{"formula": "monoclinic La2Ag2PN11O5", "sg": "P21/m, #11", "xc": "ML-r2SCAN+rVV10", "static k value": 9.8}
{"formula": "tetragonal BaSi7Ag2Se9S4", "sg": "I-42m, #121", "xc": "ML-r2SCAN+rVV10", "static k value": 7.1}
{"formula": "tetragonal Ra2TiO3F2", "sg": "P4/nmm, #129", "xc": "ML-r2SCAN meta-GGA", "static k value": 20.2}
{"formula": "orthorhombic Rb2P3", "sg": "Fmmm, #69", "xc": "ML-r2SCAN and r2SCAN+rVV10", "static k value": 7.0}
{"formula": "orthorhombic Rb2KPuO5", "sg": "Immm, #71", "xc": "ML-r2SCAN+U and HSE06", "static k value": 10.6}
{"formula": "BaCaFeF7", "sg": "P2/c", "xc": "ML-r2SCAN+U and HSE06", "static k value": 10.0}
{"formula": "tetragonal NiTa2O7", "sg": "I41/acd, #142", "xc": "ML-r2SCAN+U, with HSE06's ε∞", "static k value": 35.8}
{"formula": "orthorhombic Cs9V3S8O4", "sg": "Immm, #71", "xc": "ML-r2SCAN meta-GGA", "static k value": 7.0}
{"formula": "tetragonal NiCoP2O7", "sg": "I-4, #82", "xc": "ML-r2SCAN+U, with HSE06's ε∞", "static k value": 7.3}
{"formula": "K4As2O5", "sg": "P-1", "xc": "ML-r2SCAN meta-GGA", "static k value": 7.4}
{"formula": "trigonal Ba3Si6O9N4", "sg": "P3, #143", "xc": "ML-r2SCAN meta-GGA", "static k value": 9.1}
{"formula": "Ba3SrMg2Au6Se12", "sg": "P-1", "xc": "ML-r2SCAN+rVV10", "static k value": 17.9}
{"formula": "rhombohedral CaSn(GaO3)2", "sg": "R-3, #148", "xc": "ML-r2SCANh", "static k value": 10.5}
{"formula": "triclinic Ti2P4TeSe11", "sg": "P1, #1", "xc": "ML-r2SCAN and r2SCAN+rVV10", "static k value": 13.6}
{"formula": "Ti2Mn4Co3Ag6Se6O32", "sg": "P-1", "xc": "ML-r2SCAN+U and HSE06", "static k value": 10.9}
{"formula": "triclinic SrBiO(PO4)", "sg": "P-1, #2", "xc": "ML-r2SCAN meta-GGA", "static k value": 11.5}